Note: every value here is a machine-learned estimate of the named method's result; none was calculated or measured. Some random noise has been added.

For Cu2O (Pn-3m) with one C atom in an interstitial position sitting right next to the vanadium-on-Cu substitution (remark: all defects neutral), the defect-defect binding energy at the ML-HSE06 level of theory is 2.5 eV.
The ML-r2SCAN number for the bulk-to-interface transfer energy (dopant energy at the best interface site minus that in the semiconductor) of one Ni atom in an interstitial position at the interface of Zr5Ge3 (Mn5Si3 type) on Si(111) (remark: an idealized interface) is about -1.8 eV.
For a film of Ag(001) on HfGeO4(001) (scheelite structure) with S at a dose of 9.4e14 cm^-2 at the interface (remark: not checked against measurements), the ML-r2SCAN work of separation (relaxed separated slabs minus the joined interface, per unit area, with the impurity on its preferred side) is 0.0 J/m².
Result for substitutional Se on the N site and Zr on the B sublattice on neighbouring sites in BN (F-43m), ML-HSE06 level, pair stabilization energy (energy saved by combining two neutral defects into a neutral complex): -0.56 eV.
The ML-HSE06 prediction for the binding energy (energy released when two neutral defects form a neutral pair) of Na at an interstitial site immediately neighbouring one Be atom in place of a host Ge atom in germanium is 1.2 eV.
Going by ML-HSE06, the trapping energy (energy released when the neutral cluster binds one more neutral interstitial) for the Fe interstitial added to a cluster of two Si substituted next to a vacancy in Ge (Fd-3m) should be 4.1 eV.
